Formula  Space group  Method  Remark  Result
amorphous Ti0.6Al0.21Si0.19O1.523N0.248  -  ML-r2SCAN with HSE06's shift  a learned potential made the glass; this method failed a lab check  estimated optical band gap E_g from the Tauc plot 3.7 eV
Ba8Co7O21  Cc  ML-r²SCAN  -  static k value 21
orthorhombic Bi2GeO5 (110) grown on cubic SrF2 (111)  -  ML-r2SCAN+rVV10 with HSE06 band edges  -  VBM of Bi2GeO5 relative to SrF2 3.1 eV
Pb4Ti3SiO12  C222  ML-r²SCAN  -  incompressibility 90 GPa